Within ML-DFT-r2SCAN, rubidium cadmium chloride (Pnma) is found to have an E_f of -1.78 eV per atom. Within ML-r2SCAN+rVV10, the (210) surface of Ce3CaO (Pm-3m) is found to have a surface energy per unit area of 1.11 J m⁻². Within ML-DFT-r2SCAN, amorphous Al8Cu26Pt9Ta57 (remark: a learned potential made the glass; the modulus is about 15% above a fully relaxed glass's) is found to have a tensile modulus of 141 GPa. a ScO5(010) slab (C2/m) was studied in ML-r2SCAN+rVV10, where its surface energy per unit area equals 0.33 J m⁻².